Machine-learning estimates, not calculations

Q: What does ML-r2SCAN+rVV10 give for P63/mmc Zr2InN(0001) on Fm-3m Al(111)?
A: The work of interfacial separation is 3.5 J m⁻².

Q: What does ML-r2SCAN+rVV10 give for a film of Pm$\bar{3}$n V$_3$Si(100) on Cmcm ZrSi(010)?
A: The work of interfacial separation is 3.5 J m⁻².